Estimates, from a fitted model

For each compound: ML-estimated fundamental gap [eV]; ML-estimated rigidity [GPa]; ML-estimated incompressibility [GPa]
Fe2Li0.7Na3.3O5 is 2.27 31.6 68
Al0.7In0.3As is 2.02 37.5 71
Zn0.72Ca0.28O is 3.66 33.7 109
Rb2Zn6Te7 is 2.09 12.7 24.7
K2Ti3O7 is 3.37 46.6 98
Na2Sc2SnPbO7 is 3.61 55 104
K2Hg3Si1.4Ge0.6S8 is 2.82 13.3 26.2
NaLuSe2 is 3.21 27.9 43.6
Al0.3Sn0.7O2 is 4.24 111 219
BaHgTe4Ge is 1.20 12.0 23.0
KEuBr3 is 3.02 8.9 18.8
BaV2GeO8 is 2.93 36.1 60
Mg0.5Nd0.45Ho2.55SiS7 is 2.62 34.3 74
K0.1Na1.9In2SiS6 is 3.27 12.3 25.5
K3Ga3Ge6.65Sn0.35S20 is 3.11 15.2 27.0
Zn0.7Mn0.3Te is 2.14 18.9 42.9
Cd4SnS6 is 2.16 20.9 51
Sb0.4As1.6Se3 is 1.49 13.9 23.8
K0.12Cs0.88Fe2V2HO9 is 1.75 32.0 64
Na0.025K1.225Bi7.25Pb3.5Se15 is 0.47 19.0 40.7
K2Y2Ti3O10 is 3.37 73 128
Te0.04Cd0.02Ga0.96N0.98 is 2.80 104 188
HgGa1.8In0.2S4 is 2.81 22.4 46.7
HgI0.9O0.1 is 1.87 7.3 19.1
SmSbPt is 0.20 51 114
RbHgSb0.75Ga0.25Se3 is 1.71 10.6 20.1
NaOs2S6 is 0.59 33.3 62
Cs2Nb4S11 is 1.37 16.2 27.9
Ca6ScNbCu4O14 is 2.26 58 115
Hf2H3B9Fe6O28 is 2.56 64 161
NaAlGeO4 is 5.85 29.3 57
LiCa4Ta3O12 is 4.83 70 127